Q: What does ML-DFT (r2SCAN) give for a-HfSiO4 covered by Pd3Nb (remark: a learned potential made the glass)?
A: The work per unit area to separate the interface without relaxation is 0.87 J/m^2.